ordered NiHf0.5Zr0.5S3 (I4_1md) by ML-HSE06 => predicted band gap 0.97 eV
InxGa1−xAs (x = 0.875)/InxGa1−xP (x = 0.5) heterojunction on a (110) InP substrate by ML-HSE06 + SOC (remark: this method failed a lab check) => valence-band offset (In0.875Ga0.125As minus In0.5Ga0.5P) 0.44 eV